Output of a DFT surrogate (not calculations)

Q: What does ML-r2SCAN+rVV10 with HSE06 band edges give for monolayer SnSe2 on Pd(100) (remark: this method failed a lab check)?
A: The n-type SBH is 0.15 eV.

Q: What does ML-r²SCAN give for amorphous Hf22.1In13.5O64.4 (remark: a learned potential made the glass)?
A: The static dielectric constant is 18.2.

Q: What does ML-r²SCAN give for a (001)-oriented YMg3Zr3N7 surface (C2)?
A: The surface energy γ is 1.40 J/m2.

Q: What does ML-r2SCAN+rVV10 give for P63/mcm Ti5Si3(0001) on P312 SrGeTeO6(0001) (remark: this method failed a lab check)?
A: The work of separation is 3.67 J/m2.

Task: estimate the ML-r2SCAN with HSE06's shift result for amorphous 31.6Al2O3-36.8MgO-31.6HfO2 (mol%) (remark: a learned potential made the glass; this method failed a lab check).
Answer: predicted E_g (Tauc) 5.73 eV

Task: estimate the ML-r2SCAN+rVV10 result for AgGaSe2 (Pmn21).
Answer: E_form -0.42 eV atom⁻¹

Task: estimate the ML model of a dielectric-dependent hybrid + spin-orbit coupling result for the Sr0.5Pb0.5SnO3/CaZr0.75Sn0.25O3 interface grown on LaAlO3(001) (remark: this method failed a lab check).
Answer: conduction band lineup (second layer measured from the first layer) 1.93 eV

Q: What does ML-DD-RSH-CAM give for an As vacancy in MoAs2Te2 (P3m1) (remark: further charges may be stable)?
A: The E(+/0) - E_VBM is 0.14 eV.

Task: estimate the ML-HSE06 result for the (101) surface of Na4(AsO4)(OH) (Pnma) (from the bulk band edges).
Answer: E_vac − E_VBM 6.42 eV

Q: What does ML-r2SCAN+rVV10 give for a (100)-oriented Ca2LaRuO6 surface (P21)?
A: The surface energy γ is 1.38 J/m2.

Q: What does ML-r2SCAN+rVV10 give for a (110)-oriented Y8SiTe3Se3 surface (I-42d)?
A: The surface energy γ is 0.84 J/m2.

Q: What does ML-HSE06 + spin-orbit coupling give for the ZnCdSe (Zn fraction 0.375)/In0.0625Al0.9375As0.125P0.875 interface grown on AlP(001) (remark: this method failed a lab check)?
A: The conduction band lineup (second layer measured from the first layer) is 0.30 eV.

Task: estimate the ML-r²SCAN result for LiZn4Ga3 (P4/mmm).
Answer: plasma frequency ω_p 8.37 eV

Task: estimate the ML-r²SCAN result for the lanthanum monotelluride/silicon(100) interface, with segregated Sb.
Answer: interfacial energy 0.59 J/m2

Task: estimate the ML-r2SCAN+rVV10 with HSE06 band edges result for a zinc(0001) contact to single-layer molybdenum disulfide (remark: this method failed a lab check).
Answer: n-type SBH 0.37 eV

Task: estimate the ML-r2SCAN+rVV10 with HSE06 band edges result for cubic zirconia(110) covered by rhombohedral SrNiF6(11-20).
Answer: valence band lineup (film measured from the substrate) -2.51 eV